Q: What does an ML model of a learned potential give for non-crystalline silicon yttrium scandium oxynitride (Y/(Si+Y+Sc) = 0.15, Sc/(Si+Y+Sc) = 0.15, N/(N+O) = 0.21)?
A: The ρ is 3.1 g/cc.

Task: estimate the ML-r2SCAN result for an isolated Ga impurity in metallic rhodium (Rh) (Im-3m, no. 229).
Answer: dissolution energy from the elemental solute -1.3 eV

Q: What does ML-r2SCAN with hybrid band edges give for the silicon/a-Zn0.6Sr0.4O interface (remark: a learned potential made the glass; this method failed a lab check)?
A: The conduction band discontinuity (Zn0.6Sr0.4O1 relative to Si) is 0.0 eV.

Q: What does ML-r2SCAN+D4 give for GeAs4Se7 (P-3m1, no. 164)?
A: The estimated electronic band gap is 0.6 eV.

Task: estimate the ML-r2SCAN+rVV10 result for non-crystalline Ca0.38Zn0.33P0.29O1.44 (remark: a learned potential made the glass).
Answer: ρ 3.7 g/cc

Q: What does ML-r2SCAN give for the (5-1-43) surface of SrIn8Bi6 (R-3)?
A: The workfunction is 4.0 eV.

Q: What does ML-r2SCANh give for Ti6IrPdO16 (P-31c, no. 163)?
A: The optical dielectric constant is 7.7.

Q: What does ML-r2SCAN give for ScTaN (12-33) (P-3m1, no. 164)?
A: The surface energy per unit area is 1.8 J m-2.

Task: estimate the ML-r2SCAN result for Y2WN4 (Pnma, no. 62).
Answer: modulus of rigidity (G) 60 GPa

Task: estimate the ML-HSE06 with spin–orbit coupling result for AlP/In0.125Al0.125Ga0.75P on AlP(110) (remark: this method failed a lab check).
Answer: CBO (In0.125Al0.125Ga0.75P relative to AlP) 0.4 eV

Task: estimate the ML model of a learned potential result for non-crystalline La0.61Si0.26Y0.13O1.63.
Answer: ρ 5.3 g/cc

Task: estimate the ML model of a learned potential result for amorphous Si22S7Te57Se14.
Answer: ρ 4.3 g/cc

Q: What does ML-r2SCAN give for the (110) surface of Li2Sr2(SO4)3 (P213)?
A: The surface energy per unit area is 0.5 J m-2.

Q: What does ML-r2SCAN+D4 give for Zn3CrMoO8(SO4) (P-1, no. 2)?
A: The ΔHf is -1.8 eV/atom.

Q: What does ML-PBEsol give for the (100) surface of Al2Ga4O9 (C2/m)?
A: The ionization energy is 7.0 eV.

Task: estimate the ML-r2SCAN result for amorphous W76P10Cu5Si9 (remark: a learned potential made the glass).
Answer: ρ 16.1 g/cc

Task: estimate the ML model of the study of a defect (r2SCAN, against HSE06's band edges) result for Ga on Si's site in Cu2ZnSiTe3S (Cm) (remark: further charges may be stable).
Answer: defect formation energy at mid-gap under the most favorable growth conditions -0.1 eV

Q: What does ML-r2SCAN give for titanium trialuminide deposited on cadmium selenide (10-10)?
A: The interfacial energy is 0.7 J m-2.

Task: estimate the ML-r2SCAN result for non-crystalline In0.39Ga0.37Zn0.13Ge0.11O1.49 (remark: a learned potential made the glass).
Answer: static dielectric constant ε0 13

Q: What does ML-DD-RSH-CAM give for carbon replacing oxygen in lanthanum oxyfluoride (LaOF) (R-3m, no. 166) (remark: further charges may be stable)?
A: The (-1/0) thermodynamic transition level above the valence band edge is 4.4 eV.

Task: estimate the ML-r2SCAN+rVV10 with HSE06 band edges result for the α-Pt2Si(112)/hexagonal aluminum nitride (0001)A interface, coincidence cell 2 (remark: this method failed a lab check).
Answer: electron barrier height 3.0 eV

Task: estimate the ML-r2SCAN with HSE06 band edges result for Rh2Ge deposited on silicon(111), with segregated In (remark: this method failed a lab check).
Answer: electron barrier height 0.7 eV

Task: estimate the ML-RPBE result for the (10-11) surface of Fe3AlB (R-3m).
Answer: energy of nitrogen adsorption with the revised Perdew–Burke–Ernzerhof (RPBE) functional -0.7 eV

Task: estimate the ML-r2SCAN+rVV10 with HSE06 band edges result for cubic magnesium ditelluride (100) covered by orthorhombic BaCu2Se2(101).
Answer: VBO (BaCu2Se2 relative to MgTe2) 0.4 eV

Q: What does ML-HSE06 give for TlAlO3 (C2, no. 5)?
A: The optical dielectric constant is 3.9.

Q: What does ML-r2SCAN+rVV10 with HSE06 band edges give for monolayer Bi2Te3 on Ag(100) (remark: this method failed a lab check)?
A: The electron barrier height is -0.8 eV.

Task: estimate the ML-HSE06 result for Mn2Te2O7 (C2).
Answer: estimated electronic band gap 2.2 eV

Q: What does ML-r2SCAN give for Y3HfPt4PbBi3 (P-43m)?
A: The estimated electronic band gap is 0.1 eV.

Q: What does ML-r2SCAN+rVV10 give for Tl3TmF6 (P21/c) (at 300 K)?
A: The kL (no isotope scattering) is 0.5 W/(m K).

Task: estimate the ML-r2SCAN with hybrid band edges result for the gallium nitride/a-Al0.8Ga0.2O1.09N0.27 interface (remark: a learned potential made the glass; this method failed a lab check).
Answer: conduction band discontinuity (Al0.8Ga0.2O1.09N0.27 relative to GaN) 1.7 eV

Task: estimate the ML-r2SCAN with HSE06 band edges result for the hydrogen interstitial in bodieite (Bi2(SO4)(TeO3)2) (at the defect's most favorable μ limit) (remark: further charges may be stable).
Answer: ΔHf (EF = E_VBM + Eg/2) 0.6 eV

Task: estimate the ML-r2SCAN+rVV10 with HSE06 band edges result for hexagonal zinc oxide (0001)A covered by rhombohedral CaSnF6(01-12).
Answer: VBO (CaSnF6 relative to ZnO) -3.5 eV